Estimates for ideal, clean interfaces

| Compound | Theory | Remark | Result |
|---|---|---|---|
| SrCl2(111)/GaSb(111)A | estimated r²SCAN+rVV10 | - | interface separation energy 0.23 J m⁻² |
| Hf(0001)/MgAg(110) | estimated r²SCAN+rVV10 | - | interface separation energy 2.69 J m⁻² |
| RbSmS2(0001)/LaSeF(10-12) | estimated r²SCAN+rVV10 | - | interface separation energy 0.44 J m⁻² |
| Ni3B(010)/NiB(111) | estimated r²SCAN+rVV10 | - | interface separation energy 4.77 J m⁻² |
| TiAl(101)/IrGe4(10-10) | estimated r²SCAN+rVV10 | - | interface separation energy 2.93 J m⁻² |
| TaS2(0001)/CuGaSe2(103) | estimated r²SCAN+rVV10 | this method failed a lab check: work of separation | interface separation energy 0.38 J m⁻² |
| Pt2Si(112)/Cr3C2(001) | estimated r²SCAN+rVV10 | - | interface separation energy 3.84 J m⁻² |
| FePt(001)/MnGa(001) | estimated r²SCAN+rVV10 | - | interface separation energy 5.63 J m⁻² |
| LiZnN(110)/PbSe(110) | estimated r²SCAN+rVV10 | - | interface separation energy 0.94 J m⁻² |
| Hf(0001) deposited on zircon-structured HfSiO4(100) | estimated r²SCAN+rVV10 | this method failed a lab check: a work of adhesion's change between two substrates | work of interfacial separation per unit area 1.72 J m⁻² |
| Pb(111) deposited on Ca-ended orthorhombic perovskite-structured CaTiO3(010) | estimated r²SCAN+rVV10 | this method failed a lab check: a work of adhesion's change between two substrates | work of interfacial separation per unit area 0.45 J m⁻² |
| ZrIr3(100)/Cs(100) | estimated r²SCAN+rVV10 | - | interface separation energy 1.61 J m⁻² |
| Zr3Al3C5(0001)/LiPb(11-20) | estimated r²SCAN+rVV10 | - | interface separation energy 1.52 J m⁻² |
| Pt3Te4(0001)/Cu3Al(021) | estimated r²SCAN+rVV10 | - | interface separation energy 1.17 J m⁻² |
| LiZn(110)/V2GaC(0001) | estimated r²SCAN+rVV10 | - | interface separation energy 3.33 J m⁻² |
| Lu(0001)/Ti2O3(0001) | estimated r²SCAN+rVV10 | - | interface separation energy 2.84 J m⁻² |